Compound; Space group; Case; Method; Remark; Result
Y(0001)/RhSi(001) (FeSi structure) interface; -; -; ML-r²SCAN+rVV10; this method failed a lab check; separation work 3.5 J/m2
MgCr2Ge4O12; C2; -; ML-r²SCAN+U; -; estimated VBM–CBM gap 3.0 eV
BNiO3; Pnma; B–Ni exchange defect, charge: 0; ML-r²SCAN+U; -; antisite pair formation energy (nearby sites) 2.9 eV
ZnAs; Pbca; Ti on As's site; ML-r²SCAN with HSE06 band edges; further charges may be stable; (0/1−) defect level above the top of the valence band 0.4 eV
AuCO2; P2_1/c; -; ML-r2SCAN; -; total (electronic + ionic) dielectric constant 7
NaHoS2(0001) (R-3m) on top of WSe2(0001) (P6_3/mmc); -; -; ML-r²SCAN+rVV10 with HSE06 band edges; 4f levels left out; VBO (film − the substrate) 0.7 eV
a-Ta2Zr2O9 on top of 4H-SiC; -; -; ML-r²SCAN with hybrid band edges; "a learned potential made the glass; this method failed a lab check"; conduction band offset (insulator relative to the semiconductor) 0.3 eV
Nb3NS3; P63/m; (30-31) surface; ML-r2SCAN; -; DFT-r2SCAN adsorption energy of atomic hydrogen -0.6 eV